fcc Ag(100) contact on orthorhombic Ba$_{2}$ZnSb$_{2}$(010) by ML-r²SCAN+rVV10 with HSE06 band edges (remark: this method failed a lab check) -> electron barrier 0.2 eV
trigonal Co$_{2}$AlSi$_{2}$(11-20) contact on cubic HfO$_{2}$(110) by ML-r²SCAN+rVV10 with HSE06 band edges (remark: this method failed a lab check) -> electron barrier 1.7 eV